Machine-learning estimates, not calculations

the YP(100)/Cu2CdSnS4(001) interface was studied in surrogate r2SCAN+rVV10 (remark: this method failed a lab check: work of separation), where its ideal work of separation (W_sep) equals 1.07 J/m².
Within surrogate r2SCAN+rVV10, I4/mcm Ir3Si(001) on I4/mmm In(001) is found to have an ideal work of separation (W_sep) of 3.28 J/m².